ML-r²SCAN predicts that GaCu2Sr (R-3m) has a Fermi-level density of states of 0.420 per eV per atom.
ML-r²SCAN predicts that IrRhCaP2 (C2/m) has a Fermi-level density of states of 0.359 per eV per atom.